Source of all values: a machine-learned model estimating the named method's output, not calculations or measurements. Some random noise has been added.

Modelling In on the Si sublattice at the junction of amorphous Hf₀.₉Si₀.₁O₁.₄₅N₀.₃₆ and SiGe(001) (remark: an idealized interface; a learned potential made the glass) with ML-DFT-r2SCAN, one finds that the bulk-to-interface transfer energy (dopant energy at the best interface site minus that in the semiconductor) is -0.6 eV.
For reference, the ML-DFT-r2SCAN minimum segregation energy (interface minus semiconductor interior, at the most favourable site) for one Mg atom in place of a host Ge atom at the junction of Ni₃Si (Cu3Au type) and Ge(110) (remark: an idealized interface) is -1.87 eV.
For the Mn_i defect at the junction of Ir (fcc) and Si(111) (remark: an idealized interface), the solute segregation energy (energy with the dopant at its preferred interface site less that with it in the semiconductor) expected from ML-DFT-r2SCAN is -2.0 eV.
At the ML-DFT-r2SCAN level, the solute segregation energy (energy with the dopant at its preferred interface site less that with it in the semiconductor) for interstitial Ta at an interface site in the Nb (bcc)/SiGe(110) stack (remark: an idealized interface) is -2.7 eV.
The ML-DFT-r2SCAN functional places the interface segregation energy (lowest-energy interface site minus semiconductor bulk site) for the B_i defect at the plane of contact between amorphous Tb₂O₃ and Si(001) (remark: an idealized interface; a learned potential made the glass) at about -1.52 eV.
Method: ML-DFT-r2SCAN; property: segregation energy (negative when the best interface site is more stable than a site inside the semiconductor); structure: an interface between Cr₃Ga and Si(001) containing a single Al interstitial (remark: an idealized interface); value: -2.54 eV.
For a system consisting of one S atom in place of a host Si atom at the interface of Lu on Si(110) (remark: an idealized interface), the ML-DFT-r2SCAN segregation energy (minimum dopant energy over interface sites minus its energy within the semiconductor) is -4.21 eV.
